Estimates for ideal, clean interfaces

Pm-3m MgAg(110) on Pm-3m NbO(110) was studied in ML-r2SCAN+rVV10, where its work of separation equals 1.61 J/m².
Within ML-r2SCAN+rVV10, NdPt2(110) [Fd-3m] on Bi2SiO5(100) [Cmc2_1] (remark: this method failed a lab check: work of separation) is found to have a work of separation of 2.45 J/m².
Within ML-r2SCAN+rVV10, TiRu(110) [Pm-3m] on InOF(101) [Fddd] (remark: this method failed a lab check: work of separation) is found to have a work of separation of 2.84 J/m².
P21/m ZrS3(001) on P63/mmc InSe(0001) was studied in ML-r2SCAN+rVV10, where its work of separation equals 0.27 J/m².
NbAs(103) [I4_1md] on Ag2F(01-11) [P-3m1] was studied in ML-r2SCAN+rVV10, where its work of separation equals 1.38 J/m².
Pnma BaCu2Se2(101) on Fm-3m LiI(111) was studied in ML-r2SCAN+rVV10, where its work of separation equals 0.84 J/m².
Zr(0001) [P6_3/mmc] on BaMg2Bi2(0001) [P-3m1] was studied in ML-r2SCAN+rVV10 (remark: this method failed a lab check: work of separation), where its work of separation equals 1.66 J/m².
MnAl(201) [P4/mmm] on YSi(010) [Cmcm] was studied in ML-r2SCAN+rVV10, where its work of separation equals 2.25 J/m².
Within ML-r2SCAN+rVV10, R-3c Ni3C(10-14) on I4/mcm Zr2Ni(110) is found to have a work of separation of 5.13 J/m².
R-3m Bi(01-12) on Pm-3m CoAl(110) was studied in ML-r2SCAN+rVV10, where its work of separation equals 1.9 J/m².
Within ML-r2SCAN+rVV10, P21/c Ba2TiO4(010) on I41/amd TbVO4(110) is found to have a work of separation of 1.07 J/m².
Within ML-r2SCAN+rVV10, TaSi2(0001) [P6_422] on Co2MnGe(111) [Fm-3m] is found to have a work of separation of 4.73 J/m².
Within ML-r2SCAN+rVV10, Ho(10-10) [P6_3/mmc] on BN(0001) [P6_3/mmc] (remark: this method failed a lab check: work of separation) is found to have a work of separation of 0.44 J/m².
Al(110) [Fm-3m] on TiB(101) [Pnma] was studied in ML-r2SCAN+rVV10, where its work of separation equals 3.42 J/m².
Within ML-r2SCAN+rVV10, Os(10-10) [P6_3/mmc] on CoPt(101) [P4/mmm] is found to have a work of separation of 4.41 J/m².
Within ML-r2SCAN+rVV10, Pnma SrY2O4(001) on P63/mmc CaIn2P2(0001) is found to have a work of separation of 1.17 J/m².
Within ML-r2SCAN+rVV10, Be(0001) bonded to BN(0001) (layered boron nitride structure) (remark: this method failed its lab check) is found to have a work of separation of 0.31 J/m².
Within ML-r2SCAN+rVV10, YAlO3(001) [Pnma] on Li2Se(110) [Fm-3m] is found to have a work of separation of 1.14 J/m².
Within ML-r2SCAN+rVV10, FeAl6(111) [Cmcm] on CrB(010) [Cmcm] is found to have a work of separation of 4.18 J/m².
Ba(110) bonded to Si-terminated V3Si(111) (A15 type) was studied in ML-r2SCAN+rVV10 (remark: this method has passed no lab check, and failed one on pairs that react), where its work of separation equals 1.85 J/m².
Within ML-r2SCAN+rVV10, Pm-3m ZrRu(100) on Cmcm CrB(111) is found to have a work of separation of 4.48 J/m².
P63/mmc Tm(0001) on Fm-3m Ir(111) was studied in ML-r2SCAN+rVV10, where its work of separation equals 5.08 J/m².
YSi2(103) [I4_1/amd] on ZrGe2(010) [Cmcm] was studied in ML-r2SCAN+rVV10, where its work of separation equals 2.44 J/m².
Within ML-r2SCAN+rVV10, TaNi2(001) [I4/mmm] on CdS(110) [F-43m] (remark: this method failed a lab check: work of separation) is found to have a work of separation of 2.16 J/m².
Within ML-r2SCAN+rVV10, Fm-3m Al(111) on R-3m RbLuSe2(0001) (remark: this method failed a lab check: work of separation) is found to have a work of separation of 0.28 J/m².
Within ML-r2SCAN+rVV10, Na2O(110) [Fm-3m] on ZnSnP2(100) [I-42d] is found to have a work of separation of 0.7 J/m².
P63/mmc AlTi4N3(0001) on Fm-3m Rb2Te(111) was studied in ML-r2SCAN+rVV10 (remark: this method failed a lab check: work of separation), where its work of separation equals 0.94 J/m².
Within ML-r2SCAN+rVV10, ThRh3(110) [Pm-3m] on Sb2Se3(100) [Pnma] (remark: this method failed a lab check: work of separation) is found to have a work of separation of 2.46 J/m².
P6/mmm LaCu2(0001) on I-4 Ni3P(110) was studied in ML-r2SCAN+rVV10, where its work of separation equals 2.65 J/m².
YPt2(111) [Fd-3m] on CoSn(0001) [P6/mmm] was studied in ML-r2SCAN+rVV10, where its work of separation equals 3.52 J/m².
Within ML-r2SCAN+rVV10, Hf(0001) bonded to Sc-terminated ScB2(11−21) (aluminium diboride type) (remark: this method has passed no lab check, and failed one on pairs that react) is found to have a work of separation of 2.68 J/m².
P6222 NbGe2(10-10) on I4/mcm BaTe2(112) was studied in ML-r2SCAN+rVV10 (remark: this method failed a lab check: work of separation), where its work of separation equals 1.59 J/m².